Values estimated by a neural network for materials that may not exist (not first-principles results).

Calculations on tetragonal Ba2CaMg3O10Sn2 in I-4, tetragonal with ML-r2SCAN + SOC yield an α (VB spin splitting) of 0.0814 eV Å.